| Crystal | Space group | System | Method | Remark | Transition level above valence band (0/-1) [eV] |
|---|---|---|---|---|---|
| YScO2(O2) | Cm, no. 8 | N on the O site (N(O)) | ML-hybrid DFT (HSE06) | further charges may be stable | 2.60 |
| Sr2ZnN2 | I4/mmm | C on N's site | ML-r2SCAN with HSE06 band edges | further charges may be stable | 1.06 |
| Sr2PtH6 | Fm-3m | interstitial Pt | ML-DD-RSH-CAM | further charges may be stable | 3.33 |
| Mg2NiTa2O8 | C2/m, no. 12 | O vacancy (V(O)) | ML-DD-RSH-CAM | further charges may be stable | 5.69 |
| Sc2Bi4Se3S6 | R3m | Fe on Sc's site | ML-r2SCAN+rVV10 with HSE06 band edges | further charges may be stable | 0.59 |
| PbMg3(CO3)4 | R32, no. 155 | interstitial C (C(i)) | ML-hybrid DFT (HSE06) | further charges may be stable | 3.92 |
| ReSi3P3 | R3m | P on Si's site | ML-r2SCAN with HSE06 band edges | further charges may be stable | 1.16 |
| KLiSn2Te3 | Pmn21, no. 31 | Te vacancy (V(Te)) | ML-r2SCAN with HSE06 band edges | further charges may be stable | 0.71 |
| Ge4Se9 | Pca21, no. 29 | N on the Se site (N(Se)) | ML-hybrid DFT (HSE06) | further charges may be stable | 1.02 |
| WSe2 | P63/mmc, no. 194 | Nb on the W site (Nb(W)) | ML-hybrid DFT (HSE06) | further charges may be stable | 0.13 |
| Ca$_4$Sb$_2$O | I4/mmm | Eu-on-Sb substitution | ML-hybrid DFT (HSE06) | further charges may be stable | 1.11 |
| Cs2KPuO5 | Immm | Nb on Pu's site | ML-hybrid DFT (HSE06) | further charges may be stable | 1.52 |
| GaBi3N4 | R3, no. 146 | Mn on the Ga site (Mn(Ga)) | ML-r2SCAN+rVV10 with HSE06 band edges | further charges may be stable | 1.26 |
| Y4Hf3O12 | P-1, no. 2 | Mg on the Y site (Mg(Y)) | ML-r2SCAN with HSE06 band edges | further charges may be stable | 1.31 |
| CaAgP | P63mc, no. 186 | Ag vacancy (V(Ag)) | ML-hybrid DFT (HSE06) | further charges may be stable | 0.00 |
| Mg3AsCl3 | Pm-3m, no. 221 | Cl vacancy (V(Cl)) | ML-DD-RSH-CAM | further charges may be stable | 3.41 |
| RbNbO3 | R-3, no. 148 | Nb vacancy (V(Nb)) | ML-r2SCAN with HSE06 band edges | further charges may be stable | 2.18 |
| ordered Ga0.75Sc0.25N | Cm, no. 8 | Ga vacancy (V(Ga)) | ML-r2SCAN with HSE06 band edges | further charges may be stable | 1.65 |
| Mg2B24C | P-4n2, no. 118 | interstitial H atom (H(i)) | ML-r2SCAN with HSE06 band edges | further charges may be stable | 2.67 |
| Al2O3 | R-3c, no. 167 | Mg on the Al site (Mg(Al)) | ML-hybrid DFT (HSE06) | further charges may be stable | 0.69 |
| SrY2Si3O10 | P-1, no. 2 | Zr on the Y site (Zr(Y)) | ML-hybrid DFT (HSE06) | further charges may be stable | 6.44 |
| CaF2 | Fm-3m, no. 225 | Zn on the Ca site (Zn(Ca)) | ML-r2SCAN with HSE06 band edges | further charges may be stable | 8.27 |
| Ac3InSe6 | P1, no. 1 | antisite Se on the Ac sublattice (Se(Ac)) | ML-r2SCAN+rVV10 with HSE06 band edges | further charges may be stable | 0.92 |
| ZnTiN2 | R-3m, no. 166 | vanadium on the Ti site | ML-hybrid DFT (HSE06) | further charges may be stable | 0.90 |
| CsTe | R-3m, no. 166 | Te vacancy (V(Te)) | ML-DD-RSH-CAM | further charges may be stable | 2.12 |
| Cu2AlGaTe2Se2 | C2, no. 5 | Cu vacancy (V(Cu)) | ML-r2SCAN+rVV10 with HSE06 band edges | further charges may be stable | 0.03 |
| Cd3Te2Se | Cc, no. 9 | N on the Te site (N(Te)) | ML-r2SCAN+rVV10 with HSE06 band edges | further charges may be stable | 0.03 |
| Y2Th2UO10 | R-3m | W on O's site | ML-hybrid DFT (HSE06) | further charges may be stable | 2.98 |
| GaTaO4 | P2/c, no. 13 | W on the Ta site (W(Ta)) | ML-r2SCAN with HSE06 band edges | further charges may be stable | 4.37 |
| KTcO4 | I41/a | N on O's site | ML-hybrid DFT (HSE06) | further charges may be stable | 3.10 |
| BN | F-43m, no. 216 | interstitial H atom (H(i)) | ML-DFT (r2SCAN) | further charges may be stable | 4.01 |
| Ca3SiO | Imma, no. 74 | Al on the Si site (Al(Si)) | ML-r2SCAN with HSE06 band edges | further charges may be stable | 0.08 |